Estimates, from a fitted model

# ML-estimated workfunction [eV]; ML-estimated heat of formation [eV/atom]
Te0.98P0.02 is 4.98 0.00
BaSeGeF (P4/nmm) is 3.96 -2.2
PdCo8S8 is 5.24 -0.50
Ga3O is 4.25 -0.76
Cl0.15Ni0.85 is 4.74 -0.19
Cu3AlS3 is 5.15 -0.68